TaSi2 on top of O-terminated diamond(111) | ML-r2SCAN | interface energy -3.4 J/m²
Sc5Si3 on Si(111), with segregated Be | ML-r2SCAN | interface energy 0.6 J/m²
LaTe on top of ZnO(0001) | ML-r2SCAN | interface energy -1.8 J/m²
Ti2Pd3 on top of BeTe(001) | ML-r2SCAN | interface energy 0.6 J/m²
Mo3Si on InGaP2(110) | ML-r2SCAN | interface energy 1.3 J/m²
LaSe on top of GaSb(110) | ML-r2SCAN | interface energy 0.3 J/m²
VH2 on top of Ge(110) | ML-r2SCAN | interface energy 1.2 J/m²
RhSn2 on BAs(110) | ML-r2SCAN | interface energy 1.3 J/m²
ScNi2 on Si(001), with segregated Se | ML-r2SCAN | interface energy -0.2 J/m²
ZrRuSi on top of α-Ga2O3(11-20) | ML-r2SCAN | interface energy -2.6 J/m²
LuSi on top of ZnO(000-1) | ML-r2SCAN | interface energy -5.4 J/m²
LaPt2 on top of CdTe(001) | ML-r2SCAN | interface energy 0.0 J/m²
Sc5Si3 on 4H-SiC(000-1) | ML-r2SCAN | interface energy 1.6 J/m²
MgIr2 on top of AlGaN2(0001) | ML-r2SCAN | interface energy 1.3 J/m²
Tb on top of AlN(000-1) | ML-r2SCAN | interface energy 0.3 J/m²
HfRh3 on top of GaN(10-10) | ML-r2SCAN | interface energy 1.5 J/m²
MoAl5 on top of AlGaAs2(001) | ML-r2SCAN | interface energy 1.1 J/m²
LaPt5 on top of AlP(001) | ML-r2SCAN | interface energy 0.3 J/m²
CaSi on AlGaSb2(110) | ML-r2SCAN | interface energy -0.2 J/m²
CuS2 on top of c-BN(001) | ML-r2SCAN | interface energy 3.4 J/m²
Sc3CoC4 on top of Si(001), with Li segregation | ML-r2SCAN | interface energy 0.2 J/m²
NbAu2 on top of SiGe(110) | ML-r2SCAN | interface energy 1.0 J/m²
Hf3Si2 on top of Ge(001) | ML-r2SCAN | interface energy 0.8 J/m²
LaRh2 on top of InAlAs2(001) | ML-r2SCAN | interface energy -0.2 J/m²